These calculated values have been blurred a little, so none is exact.

The energy to move the dopant from the silicon interior to the Si₀.₅Ge₀.₅ interior that approximate r2SCAN meta-GGA assigns to interstitial F at the Si₀.₅Ge₀.₅/Si(111) interface (1.95×10¹⁴ atoms/cm²) (remark: the alloy is an ordered stand-in) is about 0.00 eV.
The entry for Cu as an interstitial at the interface of Ge on Si0.25Ge0.75(001) (1.59×10¹⁴ per cm²) (remark: another sort of site lies lower; the alloy is an ordered stand-in) records the approximate r2SCAN meta-GGA energy to move the impurity from the Si₀.₂₅Ge₀.₇₅ interior to the germanium interior as 0.2 eV.
With exchange and correlation described by approximate r2SCAN meta-GGA, the energy to move the impurity from the Si₀.₂₅Ge₀.₇₅ interior to the germanium interior for Se in place of Ge or Si at the interface of Ge on Si0.25Ge0.75(001) (1.59×10¹⁴ per cm²) (remark: the alloy is an ordered stand-in) is about 0.12 eV.
If you need the impurity energy difference (Al₀.₅Ga₀.₅As bulk minus GaAs bulk) for the Al₀.₅Ga₀.₅As/GaAs(001) heterostructure with an interfacial As atom replaced by Bi (1.56×10¹⁴ atoms/cm²), approximate HSE06 hybrid DFT gives about 0.20 eV.
The energy to move the dopant from the germanium interior to the Si₀.₅Ge₀.₅ interior that approximate r2SCAN meta-GGA assigns to substitutional In on Ge or Si sites at the Si₀.₅Ge₀.₅/Ge(001) interface (1.55×10¹⁴ atoms/cm²) (remark: the alloy is an ordered stand-in) is about 0.28 eV.
Checked the approximate r2SCAN meta-GGA impurity energy difference (In₀.₅Ga₀.₅As bulk minus InP bulk) for Bi in place of As or P at the interface of In0.5Ga0.5As on InP(001) (1.43×10¹⁴ per cm²) and got -0.2 eV.
The impurity energy difference (Al₀.₅Ga₀.₅As bulk minus GaAs bulk) for In in place of Al or Ga at the interface of Al0.5Ga0.5As on GaAs(001) (1.56×10¹⁴ per cm²), according to approximate r2SCAN meta-GGA, is -0.1 eV.
Note that the approximate r2SCAN meta-GGA energy to move the dopant from the silicon interior to the Si₀.₇₅Ge₀.₂₅ interior for interstitial Li at the Si₀.₇₅Ge₀.₂₅/Si(110) interface (1.19×10¹⁴ atoms/cm²) (remark: the alloy is an ordered stand-in) is 0.1 eV.
Checked the approximate HSE06 hybrid DFT impurity energy difference (In₀.₂₅Ga₀.₇₅N bulk minus GaN bulk) for substitutional Fe on the Ga or In site at the In₀.₂₅Ga₀.₇₅N/GaN(0001) heterointerface (2.85×10¹⁴ atoms/cm²) (remark: a nearly equal site gives another shift) and got -0.08 eV.
